crystal	symmetry	case	theory	remark	result
AcNi2Si	R-3m	-	ML-r²SCAN	-	predicted bandgap energy 0.00 eV
melt-quenched amorphous BiSe (atomic ratio Bi:Se = 87:13)	-	-	ML-r2SCAN+rVV10	a learned potential made the glass	energy of formation -0.03 eV/atom
Rb3AuSn4	Pmmn	N-on-Sn substitution, in the growth that favours it most	ML-r2SCAN with HSE06 band edges	further charges may be stable	ΔHf (EF = E_VBM + Eg/2) 2.60 eV
amorphous Si73Mg27 oxynitride with 34% N	-	-	ML-r²SCAN	a learned potential made the glass	ΔEf -2.22 eV/atom
melt-quenched amorphous In21.4Zn10.5Si8.5O59.6	-	-	ML-r2SCAN+rVV10	a learned potential made the glass	mass density ρm 5.64 g/cm^3
melt-quenched amorphous TiTeSe (atomic ratio Ti:Te:Se = 25:10:65)	-	-	ML-r2SCAN+rVV10	a learned potential made the glass	E-modulus 27.8 GPa
ZrPt3 in contact with AlN(0001)	-	-	ML-r2SCAN with HSE06 band edges	this method failed a lab check	φBn 3.12 eV
MgWN2(0001) slab	P63/mmc	-	ML-r²SCAN	-	IP 3.55 eV
Cd2ZnTe3	Cc	Li-on-Cd substitution	ML-HSE06	further charges may be stable	(0/−) charge transition level above the VBM 0.03 eV
elemental manganese	I-43m	isolated Te impurity	ML-r²SCAN	-	solution energy E_sol (elemental solute reference) 0.14 eV
GaNi3	Pm-3m	-	ML-r²SCAN	-	orientation-averaged linear expansion coefficient α(300 K) 12.1 ×10⁻⁶ K⁻¹
Y on 6H-SiC(000-1)	-	-	ML-r2SCAN with HSE06 band edges	this method failed a lab check	φBn 1.99 eV
La5Hf2AgMo4Pt4	P4/mbm	-	ML-r²SCAN	-	predicted bandgap energy 0.00 eV
Rb2ScAl9C2S12	P-4m2	B-on-C substitution	an ML model of the study of a defect (r2SCAN, against HSE06's band edges, with one trapped carrier's self-interaction removed)	further charges may be stable	defect formation enthalpy at mid-gap EF under the growth conditions most favourable to the defect 1.07 eV
LaSc0.75Lu0.25O3/AgTaO3 on K0.5Ag0.5TaO3(001)	-	-	an ML model of a dielectric-dependent hybrid + spin-orbit coupling	this method failed a lab check	valence band offset of LaSc0.75Lu0.25O3 with respect to AgTaO3 -0.30 eV
Ca3Au9Ga2	Immm	-	ML-r²SCAN	-	E_f -0.56 eV/atom